Estimates, from a fitted model

For each compound: ML-estimated melting point [K]; ML-estimated volume per atom [Å³]
EuTa6 2275, 20.3
Ti1.4Zr0.6Ni 1405, 16.02
FeN2O4 589, 12.55
Yb26Ru8In9 1057, 26.3
Al4HgCd2S9 1351, 22.6
CeK3Br6 910, 36.9
Ba2Mn2SiO7 1722, 14.02
RbLa2CuS4 1496, 25.9
TiGe 1821, 16.14
Ni3Tm2Se2 1530, 17.35
K6Tb2CsFeI15 808, 42.8
HfBr4 685, 32.7
VSnF7 888, 13.95
Fm-3m Pt0.95Ir0.05 1933, 15.09
SmS1.007Zr0.003Ti0.012 2396, 23.1
VIF12 272, 14.27